# Approximate values from a learned model (not first-principles results)

When monolayer PdSe2 on NbN(100) is calculated with ML-r2SCAN+rVV10 with HSE06 band edges (remark: this method failed a lab check), the Schottky barrier Φn is 0.85 eV.
When amorphous Ga50In40Zn10 oxide is calculated with ML-r2SCAN+rVV10 (remark: a learned potential made the glass), the formation energy is -1.88 eV per atom.
We ran ML-DFT (r2SCAN) on a (100)-oriented Ti₂CoNiRh₂Al₂ surface [P4̄m2, no. 115] and found that its surface energy γ is 2.20 J/m².
When Sc₄CS₃ [C2/c, no. 15] is calculated with ML-DFT (r2SCAN), the formation enthalpy is -1.86 eV per atom.